According to ML-r2SCAN with hybrid band edges, the interface between As2Zr2O9 and 4H-SiC (remark: a learned potential made the glass; this method failed a lab check) has an electron barrier of 0.93 eV.